Estimated by a model fitted to DFT

wurtzite GaN (space group P63mc), I on N's site next to Y on Ga's site by ML-estimated DFT-HSE06 → binding energy (positive if they attract) (Fermi level at the valence band's top) 0.15 eV